formula & theory & remark & ΔVt [V] \\
\hline
amorphous SiO2/HfO2 gate stack with 50% La–50% Tm oxide dipole layer & ML-r2SCAN meta-GGA & a learned potential made the glass; this method failed a lab check; the HfO2 is largely crystalline & -0.456 \\
amorphous SiO2/HfO2 gate stack with 75% Dy–25% Gd oxide dipole layer & ML-r2SCAN meta-GGA & a learned potential made the glass; this method failed a lab check; the HfO2 is largely crystalline & -0.401 \\